A fitted model's guesses (not calculations).

compound & symmetry & system & method & remark & result \\
\hline
BiOI monolayer/Tl(10-10) interface & - & - & ML-r2SCAN+rVV10 & - & unrelaxed work of separation W_sep 0.3 J/m² \\
interface between crystalline Mo3VC4 and a-HfSiO4, interfacial oxygen 2 nm⁻² & - & - & ML-r2SCAN & a learned potential made the glass; this method failed a lab check & effective workfunction Φ_eff 4.5 eV \\
YHf3Sn6S14 & Cm & - & ML-r2SCAN & - & E_form -1.1 eV/atom \\
ZrTe(10-10) [P-6m2] deposited on ZnS(110) [F-43m] & - & - & ML-r2SCAN+rVV10 with HSE06 band edges & this method failed a lab check & electron injection barrier 1.6 eV \\
interface between crystalline V3TaN4 and a-Al2O3 & - & - & ML-r2SCAN & a learned potential made the glass & unrelaxed work of separation 1.4 J/m² \\
LuCu3Ga2Ru2O12 & C2/m & - & ML-r2SCAN & - & G 99 GPa \\
Ti12Ga3Cu3O5 & P6/mmm, No. 191 & - & ML-r2SCAN & - & predicted bandgap energy 0.0 eV \\
AcCuPuO6 & C2 & (111) surface & ML-r2SCAN+U+rVV10 & - & ionization potential (IP) 6.0 eV \\
amorphous Al41Se38Ta18Ti3 oxide & - & - & ML-r2SCAN & a learned potential made the glass & E_form -2.5 eV/atom \\
RhIr3Al2 & P-4m2, No. 115 & (103)-oriented surface & ML-r2SCAN & - & γ_surf 2.4 J/m² \\
Pb2As3O6Br & P2_1/m, No. 11 & calculated at 300 K & ML-r2SCAN & - & isotopically pure lattice thermal conductivity 0.8 W/(m K) \\
Y3ScIn4 & P4/mmm, No. 123 & In_i migration, path: the easiest & ML-r2SCAN on a learned potential's paths & - & diffusion barrier 0.4 eV \\